Machine-learning estimates, not calculations

crystal	space group	system	functional	result
o-HfO2	Pca21	B occupying one Hf site immediately neighbouring Lu substituting for Hf	surrogate HSE06	binding energy for B_Hf(-3) + Lu_Hf(-1) → B_Hf–Lu_Hf(-4) -0.19 eV
4H-SiC	P63mc	P atom occupying a Si site paired with Ru at a Si site	ML-estimated HSE06	pair binding energy for a Fermi level at mid-gap 0.09 eV